Surrogate-model predictions

Cu(001) on an In2O3(11−20) (corundum structure) substrate by surrogate r2SCAN+rVV10 (remark: this method failed a lab check: a work of adhesion's change between two substrates) → W_sep 1.68 J/m^2
TiO2(112) [I41/amd] on an antiperovskite K3OI(110) substrate by surrogate r2SCAN+rVV10 → W_sep 0.43 J/m^2
marcasite-type NiSb2(010) on a tetragonal RbN3(001) substrate by surrogate r2SCAN+rVV10 (remark: this method failed a lab check: work of separation) → W_sep 0.21 J/m^2
P63/mmc Cd(0001) on P63/mmc BaAgP(0001) by surrogate r2SCAN+rVV10 (remark: this method failed a lab check: work of separation) → W_sep 0.63 J/m^2
I4/mmm MoSi2(110) on P-3m1 CaO2H2(0001) by surrogate r2SCAN+rVV10 (remark: this method failed a lab check: work of separation) → W_sep 0.51 J/m^2
tetragonal TaAs(001) on an orthorhombic Pd3Te2(010) substrate by surrogate r2SCAN+rVV10 → W_sep 1.45 J/m^2
fcc Au(100) on a rhombohedral LiCoO2(10-14) substrate by surrogate r2SCAN+rVV10 (remark: this method failed a lab check: work of separation) → W_sep 1.08 J/m^2
tetragonal ZrH2(101) on an orthorhombic TiGe2(010) substrate by surrogate r2SCAN+rVV10 → W_sep 1.92 J/m^2
orthorhombic PtSi(101) on a cubic ZnSe(111)A substrate by surrogate r2SCAN+rVV10 (remark: this method failed a lab check: work of separation) → W_sep 0.96 J/m^2
rock-salt MgO(100) on a cubic CaO(100) substrate by surrogate r2SCAN+rVV10 → W_sep 0.49 J/m^2
hexagonal Be(0001) on a cubic LaPd3(111) substrate by surrogate r2SCAN+rVV10 → W_sep 2.97 J/m^2
P-3m1 BaMg2Bi2(0001) on I-42d MgGeAs2(110) by surrogate r2SCAN+rVV10 → W_sep 0.72 J/m^2